Learned estimates of DFT results for real and hypothetical materials (not calculations):

When KTiF5 in Imma is calculated with ML-r²SCAN+SOC, the SOC-induced valence-band spin splitting is 0.00 meV.
When Rb₂YTe₈Rh in P3₁21, trigonal is calculated with ML-r²SCAN+SOC, the SOC-induced valence-band spin splitting is 20.80 meV.
When TiNbC9S2Br3O5 in P21/c is calculated with ML-r²SCAN+SOC, the SOC-induced valence-band spin splitting is 0.00 meV.
We ran ML-r²SCAN+SOC on CaAlIO₆ in P3̄1c, trigonal and found that its SOC-induced valence-band spin splitting is 0.00 meV.
We ran ML-r²SCAN+SOC on C₁₃H₂₂F₂O in P1̄, triclinic and found that its SOC-induced valence-band spin splitting is 0.00 meV.
We ran ML-r²SCAN+SOC on AgMg₂GaSe₄ (silver magnesium gallium selenide) in I4̄2m, tetragonal and found that its SOC-induced valence-band spin splitting is 20.45 meV.
When Cs₂NaLuAs₂ (cesium sodium lutetium arsenide) in Ibam, orthorhombic is calculated with ML-r²SCAN+SOC, the SOC-induced valence-band spin splitting is 0.00 meV.
We ran ML-r²SCAN+SOC on Na2SrP2O7 in P21/c and found that its SOC-induced valence-band spin splitting is 0.00 meV.